Estimates, from a fitted model

ML-estimated formation energy [eV/atom]
Cs(AsSe2)2 = -0.47
MnSiO4 = -2.4
Ce15GdO24 = -3.8
OsGa = -0.13
K7Rb2Ni2O8 = -1.4
stannic chloride = -1.1
Ag3Mo = 0.34
LaRu5 (P6/mmm) = 0.01
Zr2Ge = -0.8
MnCuO3 = -1.4
La3HfAs3I4Cl24 = -1.4
EuHO (R-3m) = -2.1
GeS3 = -0.35
Cr2Pb3O9 = -1.6
La3FeO6 = -3.3
phosphorus dioxide fluoride (Pm-3m) = -2.4
Na2HfO3 = -2.9
KO3Se = -1.3
Cu3Se4N = 0.06
AlSi = 0.00
Yb3Ag3SF18 = -2.9
YAs2 = -1.0
AgKS = -0.79
Zn3O4 (P4_2/mbc) = -1.5